These calculated values have been blurred a little, so none is exact

| crystal | symmetry | case | theory | remark | result |
|---|---|---|---|---|---|
| zircon-type ZrSiO₄ | - | complex of aluminum replacing silicon and yttrium replacing zirconium | approximate DFT-HSE06 | the host may rearrange around Al_Si–Y_Zr(+1) | transition level above valence band (+1/0) 0.48 eV |
| magnesia | - | complex of sodium replacing magnesium and an oxygen-site vacancy | approximate DFT-HSE06 | - | binding energy (positive if they attract) (Fermi level at the conduction band's bottom) 0.24 eV |
| tetragonal germania | - | complex of nitrogen replacing oxygen and silicon replacing germanium | approximate DFT-HSE06 | - | transition level above valence band (0/-1) 2.8 eV |
| A-type lanthana | - | aluminum replacing lanthanum | approximate DFT-HSE06 | - | transition level above valence band (0/-1) 5.25 eV |
| diamond cubic Si | Fd-3m | S on Si's site next to S on Si's site | approximate DFT-HSE06 | - | binding energy (positive if they attract) (S_Si(0) + S_Si(0) → S_Si–S_Si(0)) 2.22 eV |
| aluminum nitride | - | complex of carbon replacing nitrogen and a nitrogen-site vacancy | approximate DFT-HSE06 | - | binding energy (positive if they attract) (C_N(-1) + v_N(-1) → C_N–v_N(-2)) 0.28 eV |
| 4H-silicon carbide | - | complex of aluminum replacing silicon and boron replacing carbon | approximate DFT-HSE06 | - | binding energy (positive if they attract) (Fermi level at the conduction band's bottom) -1.13 eV |
| wurtzite GaN | P63mc | C on Ga's site next to Zn on Ga's site | approximate DFT-HSE06 | - | binding energy (positive if they attract) (C_Ga(+1) + Zn_Ga(-1) → C_Ga–Zn_Ga(0)) 0.4 eV |
| zinc-blende ZnS | F-43m, No. 216 | lithium interstitial migration, +1 charge state | approximate DFT-r2SCAN | - | migration barrier (in all three dimensions) 1.05 eV |
| gallium antimonide | - | complex of silicon replacing antimony and a gallium-site vacancy | approximate DFT-HSE06 | Si_Sb–v_Ga can rearrange into a lower defect | binding energy (positive if they attract) (Si_Sb(-1) + v_Ga(-1) + h⁺ → Si_Sb–v_Ga(-1)) 0 eV |
| IGZO | P2/m, No. 10 | complex of nitrogen replacing oxygen and an indium-site vacancy, ordered alloy structure | approximate DFT-HSE06 | - | transition level above valence band (0/-3) 2.65 eV |
| wurtzite ZnO | P63mc | Mg on Zn's site next to interstitial Li | approximate DFT-HSE06 | - | binding energy (positive if they attract) (Mg_Zn(0) + Li_i(+1) → Mg_Zn–Li_i(+1)) -0.14 eV |
| HZO | Pc, No. 7 | complex of carbon replacing oxygen and titanium replacing hafnium, ordered alloy structure | approximate DFT-HSE06 | the host may rearrange around C_O(+4) | binding energy (positive if they attract) (Fermi level at mid-gap) 1.3 eV |
| bixbyite indium(III) oxide | Ia-3, No. 206 | complex of carbon replacing oxygen and zirconium replacing indium | approximate DFT-HSE06 | C_O–Zr_In(+2) has rearranged away from the named sites | transition level above valence band (+2/0) 2.33 eV |
| gallium(III) arsenide | - | complex of oxygen replacing arsenic and a gallium-site vacancy | approximate DFT-HSE06 | - | transition level above valence band (-1/-2) 0.74 eV |
| zinc telluride | - | scandium–vacancy pair moving on the zinc sublattice, -1 charge state | approximate DFT-r2SCAN | - | migration barrier (in all three dimensions) 1.39 eV |
| 2H-tungsten diselenide | - | complex of niobium replacing tungsten and a tungsten-site vacancy | approximate DFT-HSE06 | - | binding energy (positive if they attract) (between neutral defects) 0.65 eV |
| alpha-aluminum oxide | R-3c, No. 167 | complex of lanthanum replacing aluminum and zirconium replacing aluminum | approximate DFT-HSE06 | - | binding energy (positive if they attract) (La_Al(0) + Zr_Al(+1) → La_Al–Zr_Al(+1)) 0.58 eV |
| monoclinic hafnia | - | complex of lanthanum replacing hafnium and tungsten replacing hafnium | approximate DFT-HSE06 | - | transition level above valence band (+1/0) 3.19 eV |
| wurtzite BeO | P63mc | F on O's site | approximate DFT-HSE06 | some electrons of F_O(-3) may be the host's own | transition level above valence band (-1/-3) 8.99 eV |
| rhombohedral yttrium oxyfluoride | R-3m, No. 166 | antimony interstitial migration, -1 charge state | approximate DFT-HSE06 | In r2SCAN the search met a form with two or more host atoms on other elements' sites, 1.8 eV under the path's top | migration barrier (within the (0 0 1) plane) 1.93 eV |
| BN | F-43m | F migration by the interstitial mechanism, zinc-blende, charge +1 | approximate DFT-r2SCAN | r2SCAN's barrier changed by +0.38 eV from the smaller supercell to the larger, so it may not be converged in the cell's size | migration barrier (in all three dimensions) 1.69 eV |
| β-Si3N4 | P63/m | Mg on Si's site next to Ti on Si's site | approximate DFT-HSE06 | some electrons of Mg_Si–Ti_Si(-3) may be the host's own | transition level below conduction band (-2/-3) 0.65 eV |
| gallium(III) phosphide | - | complex of a gallium-site vacancy and a phosphorus-site vacancy | approximate DFT-HSE06 | the host may rearrange around v_Ga–v_P(-4) | transition level above valence band (-3/-4) 2.18 eV |